Neural-network predictions for known or invented materials (not calculations).

Q: What does ML-r²SCAN give for an orthorhombic MgEr2O4(203) slab (space group Pnma, #62) (remark: 4f levels left out)?
A: The predicted gap at face is 3.42 eV.

Q: What does ML-r²SCAN give for rhombohedral NaTbSe2 (space group R-3m, #166)?
A: The electron polaron binding is 49 meV.

Task: estimate the ML-r²SCAN result for rhombohedral Sr3La2Y4TiO15 (space group R3m, #160).
Answer: density 5.26 g/cm³

Task: estimate the ML-r2SCAN+rVV10 result for rhombohedral Mg2TaN2 (space group R-3m, #166).
Answer: absorption of a small sphere in water (700 to 1350 nm) 7.42 μm²/μm³

Task: estimate the ML-r²SCAN result for orthorhombic CaIr6Pt6 (space group Immm, #71).
Answer: reflectance (650 nm) 71.9 %

Task: estimate the ML-r²SCAN result for orthorhombic LaCeO3 (space group Pnma, #62).
Answer: mean phonon frequency 245 cm-1

Q: What does ML-r²SCAN give for hexagonal CuBi (space group P6/mmm, #191)?
A: The Young's modulus is 54 GPa.

Q: What does ML-r²SCAN give for the neutral Ca vacancy in rhombohedral Ca6LaCo(BO3)6 (space group R-3, #148) (Ca-rich limit)?
A: The unrelaxed formation energy is 10.8 eV.

Task: estimate the ML-r²SCAN result for orthorhombic CaCsSb (space group Pnma, #62).
Answer: ionic permittivity 5.2

Q: What does ML-r2SCAN+rVV10 give for orthorhombic Sr2SiS4 (space group Pnma, #62) (at 300 kelvin)?
A: The isochoric heat capacity is 1.35 MJ/(m³ K).

Task: estimate the ML-r²SCAN result for orthorhombic Ca2Zn2Sn (space group Cmmm, #65).
Answer: reflectance (650 nm) 63.4 %

Q: What does ML-r²SCAN give for triclinic Bi4Zr3O12 (space group P1, #1)?
A: The largest clamped film e31f is 4.1 C/m².